Machine-learning estimates, not calculations

estimated HSE06 gives one Ti atom in place of a host Si atom directly beside an interstitial Ni atom in 4H-SiC (P63mc) a binding energy (positive if they attract) (Ti_Si(0) + Ni_i(+1) → Ti_Si–Ni_i(+1)) of 0.5 eV.
ML-r2SCAN predicts that B in interstitial configuration with charge +1 in ZrO2 (monoclinic) has a migration barrier of 1.33 eV.
ML-HSE06 predicts that a complex of Ca at a Si site and a S_O substitution in α-quartz SiO2 (P3221) (remark: shallow levels aren't counted) has a position of the +1/0 level above the VBM of 2.67 eV.
ML-estimated HSE06 gives an interstitial N atom adjacent to a single Fe interstitial in Hf0.5Zr0.5O2 in hafnia's polar orthorhombic form, with Hf and Zr in alternate (001) planes a binding energy (positive if they attract) (Fe_i(+1) + N_i(0) → Fe_i–N_i(+1)) of 0.97 eV.
ML-estimated HSE06 predicts that the Si-on-Ca substitution immediately neighbouring the H_i defect in fluorite CaF2 has a binding energy of the complex formed via Si_Ca(0) + H_i(-1) → Si_Ca–H_i(-1) of 1.89 eV.
ML-HSE06 gives P on O's site next to Te on O's site in bixbyite Y2O3 a charge-neutral pair binding energy of 0.97 eV.
estimated r2SCAN gives Pd_i, q = 0 in polar orthorhombic HfO2 an energy barrier for diffusion (excluding formation) of 1.21 eV.
estimated HSE06 gives Lu on Ga's site next to interstitial Cr in hexagonal GaN a binding energy of the pair in charge state +3 of 0.22 eV.